Learned estimates of DFT results for known or invented materials (not first-principles results).

compound	symmetry	case	theory	ionization energy [eV]
Cu4TiS4	No. 121	(211) face	ML-r2SCAN	5.2
WAl6O12	No. 148	(02-21) face	ML-r2SCAN	7.1
SiGaSe2	No. 10	(101) face	ML-r2SCAN+rVV10	5.5
BaCaY2F10	Cmc21	(010) surface	ML-r2SCAN+rVV10	8.7
RbGa3P4	No. 21	(010) face	ML-r2SCAN+rVV10	1.7
KZnCl3	No. 160	(11-20) face	ML-r2SCAN+rVV10	7.4
NaTlHg2S4	I222	(010) surface	ML-r2SCAN	6.4
Rb2GeBr6	No. 225	(111) face	ML-r2SCAN+rVV10	6.4
rubidium chlorate	No. 160	(0001) face	ML-r2SCAN	5.7
Rb2Zn6O7	No. 58	(110) face	ML-r2SCAN	4.0
Ba2PtH4	No. 139	(103) face	ML-r2SCAN+rVV10	3.9
CdMnSe2	No. 156	(10-11) face	ML-r2SCAN	5.7
KRbTlTe2AsP2	No. 2	(111) face	ML-r2SCAN+rVV10	4.2
Cd2As2O7	Fd-3m	(111) surface	ML-r2SCAN	7.0
nickel orthovanadate	No. 14	(100) face	ML-r2SCAN	7.3
vanadium monoselenide	No. 194	(10-12) face	ML-r2SCAN	4.3
Cr3Al(NO2)4(NO3)16	No. 2	(1-20) face	ML-r2SCAN+rVV10	7.5
GaAlGe4As2	No. 160	(10-11) face	ML-r2SCAN+rVV10	4.9
CsV4O10F	No. 8	(010) face	ML-r2SCAN	6.9
CsLaSi2Te2O12	No. 147	(0001) face	ML-r2SCAN	5.1
boron oxide	No. 167	(0001) face	ML-r2SCAN	7.9
iron(II) dithionate	No. 2	(001) face	ML-r2SCAN	5.2
NaGdMgWO6	No. 7	(010) face	ML-r2SCAN	6.4
wurtz-kesterite copper zinc germanium sulfide	-	(010) face	ML-r2SCAN	5.3